1. FeGa2S4 in P-3m1, neutral Ga vacancy, Ga-rich: ML-r²SCAN formation energy 1.74 eV